Values estimated by a neural network for known or invented materials:

| formula | space group | system | functional | remark | result |
|---|---|---|---|---|---|
| Ho3Tm9Ti2Cu4O24 | I4/m | F on O's site, in the growth that favours it most | ML-r2SCAN with HSE06 band edges | further charges may be stable | E_form (E_F at midgap) 1.13 eV |
| LuMnO3 | P63cm | - | ML-r2SCAN+U | - | hole mass 6.6 mₑ |
| CuZn(110) deposited on BaSO4(100) (baryte structure) | - | - | ML-r2SCAN+rVV10 with HSE06 band edges | - | n-type barrier height 3.32 eV |
| I-42d AgAlSe2(110) on C2/m MgV2O6(001) | - | - | ML-r2SCAN+rVV10 with HSE06 band edges | - | valence band step from MgV2O6 to AgAlSe2 2.45 eV |